## α-CuAlCl4, Cd(Cu)
ML-r²SCAN with HSE06 band edges results
remark: further charges may be stable
(1+/0) thermodynamic transition level above the valence band edge: 2.83 eV

## YAM (Y4Al2O9), Zr(Y)
ML-DD-RSH-CAM results
remark: further charges may be stable
(1+/0) thermodynamic transition level above the valence band edge: 6.53 eV

## Ag2MgSnTe3S in Cm, Sr on Ag's site
ML-r²SCAN+rVV10 with HSE06 band edges results
remark: further charges may be stable
(1+/0) thermodynamic transition level above the valence band edge: 0.90 eV

## MgCdGe2As4 in I-4, Sb(As)
ML-HSE06 results
remark: further charges may be stable
(1+/0) thermodynamic transition level above the valence band edge: 0.01 eV

## PdS in P42/m, P(S)
ML-r²SCAN with HSE06 band edges results
remark: further charges may be stable
(1+/0) thermodynamic transition level above the valence band edge: 0.59 eV

## Mg3HgS4 in P-43m, Co(Mg)
ML-HSE06 results
remark: further charges may be stable
(1+/0) thermodynamic transition level above the valence band edge: 0.35 eV

## Mg3HgO4 in Cmmm, In(Mg)
ML-DD-RSH-CAM results
remark: further charges may be stable
(1+/0) thermodynamic transition level above the valence band edge: 3.26 eV

## SrCu2GeS4 in P3221, Cr(Cu)
ML-HSE06 results
remark: further charges may be stable
(1+/0) thermodynamic transition level above the valence band edge: 1.01 eV

## PbO in Pbcm, Fe(Pb)
ML-HSE06 results
remark: further charges may be stable
(1+/0) thermodynamic transition level above the valence band edge: 1.69 eV

## LiNbO3-type MgSnO3, Al(Mg)
ML-r²SCAN with HSE06 band edges results
remark: further charges may be stable
(1+/0) thermodynamic transition level above the valence band edge: 4.07 eV

## YCoO3 in Pnma, O vacancy
ML-r²SCAN with HSE06 band edges results
remark: further charges may be stable
(1+/0) thermodynamic transition level above the valence band edge: 2.23 eV

## LuS2 in P-1, Lu(i)
ML-HSE06 results
remark: further charges may be stable
(1+/0) thermodynamic transition level above the valence band edge: 2.28 eV

## LuTaO4 in P2/c, O(i)
ML-r²SCAN with HSE06 band edges results
remark: further charges may be stable
(1+/0) thermodynamic transition level above the valence band edge: 0.87 eV

## HgCdS2 in Pmn21, Sm(Cd)
ML-DD-RSH-CAM results
remark: further charges may be stable; 4f levels left out
(1+/0) thermodynamic transition level above the valence band edge: 1.56 eV

## Ba8Al10O5(YO3)12 in P-1, vanadium-on-Y substitution
ML-HSE06 results
remark: further charges may be stable
(1+/0) thermodynamic transition level above the valence band edge: 2.40 eV

## CdNi3Se4 in P-43m, In(Cd)
ML-r²SCAN with HSE06 band edges results
remark: further charges may be stable
(1+/0) thermodynamic transition level above the valence band edge: 1.26 eV